Surrogate-model predictions.

* SrSO3·6H2O in R3: ML-r2SCAN+rVV10 (remark: without LO-TO splitting) highest-frequency Γ mode without LO–TO splitting 3546 1/cm